# Neural-network predictions

Compound & Method & ΔG$_{seg}$ at grain boundaries [eV] \\
\hline
Se impurity in HCP Co at T = 900 K & ML-r2SCAN & -0.69 \\